Estimates from a network trained on simulations for known or invented materials (not calculations)

| Crystal | Space group | Case | Theory | Remark | Result |
|---|---|---|---|---|---|
| amorphous SiO2/HfO2 with an oxide layer of 50% Tl and 50% Ti | - | - | ML-r2SCAN | a learned potential made the glass; this method failed a lab check; the HfO2 is largely crystalline | threshold-voltage change (ΔV_TH) -0.64 V |
| Fe2Pd5Li | I4/mmm | - | ML-r2SCAN | - | modulus of rigidity 62 GPa |
| amorphous Si44S56 | - | - | ML-r2SCAN | a learned potential made the glass | static relative permittivity 5.9 |
| junction between CaSn0.5Ti0.5O3 and YAlO3 (substrate: GdScO3(001)) | - | - | an ML model of a dielectric-dependent hybrid + SOC | this method failed a lab check | conduction-band offset (YAlO3 minus CaSn0.5Ti0.5O3) 2.0 eV |
| SrSnSe2(101) slab | P2_1/c | from the bulk band edges | ML-r²SCAN+rVV10 | - | IP 4.5 eV |
| Al2WO6(101) slab | P4_2/mnm | from the bulk band edges | ML-HSE06 | - | IP 7.6 eV |
| Cu4TeSe3 | P3m1 | - | ML-HSE06 | - | predicted energy gap 0.0 eV |
| BiSn4Te5 | I4/m | - | ML-r2SCAN | - | E_f -0.2 eV per atom |
| Fr2TiF5 | Pmmm | at 300 K | ML-r²SCAN+U | - | lattice thermal conductivity κ_l in the absence of isotopic disorder 0.9 W/mK |
| Hg2Zn3TeS4 | I-4m2 | Zn_i migration, ion charge: 2, path: the easiest | ML-r²SCAN+rVV10 on a learned potential's paths | - | migration barrier 0.5 eV |
| SeScAsO5 | P3_121 | - | ML-r2SCAN | - | hole effective mass 4 m_0 |
| AgTaO3/Sr0.5Ca0.5Hf0.25Sn0.75O3 on NaTa0.5Sb0.5O3(001) | - | - | an ML model of a dielectric-dependent hybrid + SOC | this method failed a lab check | conduction-band offset (Sr0.5Ca0.5Hf0.25Sn0.75O3 minus AgTaO3) 1.3 eV |
| Ca5In2Bi6 | Pbam | - | ML-r²SCAN+rVV10 | - | E_f -0.8 eV per atom |
| film of Zr3Si2 on Ga2AsP (110) | - | - | ML-r²SCAN with HSE06 band edges | this method failed a lab check | φ_Bn 0.9 eV |
| YAlN2 | P4/mmm | (102) surface, from the bulk band edges | ML-r2SCAN | - | IP 3.3 eV |
| SrMg5As4 | P-3m1 | - | ML-HSE06 | - | electronic contribution to the dielectric constant 8 |
| V3AlH3 | Pm-3n | - | ML-r2SCAN | - | modulus of rigidity 90 GPa |
| Ca4Y2Po4Sb2Pd | P-1 | - | ML-r2SCAN | - | hole effective mass 0.4 m_0 |
| Ca2IBrF2 | P4mm | - | ML-r²SCAN+rVV10 | - | electron effective mass 0.8 m_0 |
| Rb2TcIBr5(120) slab | I4/m | from the bulk band edges | ML-HSE06 | - | IP 6.7 eV |
| La4P3S(010) slab | Cmmm | - | ML-RPBE | - | DFT (RPBE) adsorption energy for N* 0.3 eV |
| YMg5(30-31) slab | P6/mmm | - | ML-r2SCAN | - | surface formation energy 0.9 J/m^2 |
| La2Ga10Sn5Rh3 | Cmcm | - | ML-r2SCAN | - | E_f -0.5 eV per atom |
| RbTmO2 | R-3m | Ca_Rb, in the growth that favours it most | ML-r²SCAN with HSE06 band edges | further charges may be stable | defect formation enthalpy with the Fermi energy at midgap 0.5 eV |
| ScPdGa | Pnma | single Ga ↔ Pd site swap, charge: 0 | ML-r2SCAN | - | close anti-site pair energy 0.8 eV |
| Ge3C3Sb2 | Pmmn | - | ML-r2SCAN | - | resistivity ρ at 300 K 19 μΩ cm |
| PbBiAlTiO6 | P4_2/m | at 300 K | ML-r2SCAN | - | lattice thermal conductivity κ_l in the absence of isotopic disorder 1.9 W/mK |
| Re(0001) on Sn-ended CaSnO3(010) (orthorhombic perovskite structure) | - | - | ML-r²SCAN+rVV10 with HSE06 band edges | - | φ_Bn 1.2 eV |
| In6Ge3Se4S8 | Fd-3m | at 300 K | ML-r²SCAN+rVV10 | - | lattice thermal conductivity κ_l in the absence of isotopic disorder 1.0 W/mK |
| amorphous Sb64Se36 | - | - | ML-r2SCAN | a learned potential made the glass | static relative permittivity 40 |
| Ru4H3BC12O12 | Cm | Be_B, in the growth that favours it most | ML-r²SCAN with HSE06 band edges | further charges may be stable | defect formation enthalpy with the Fermi energy at midgap 0.3 eV |
| CaGe2O5 | Pbam | (111) surface | ML-r2SCAN | - | surface formation energy 1.2 J/m^2 |